A fitted model's guesses.

- Mg5Ti12Al5ZnGa [P1, #1]: ML-r2SCAN min. plasma freq. 1.20 eV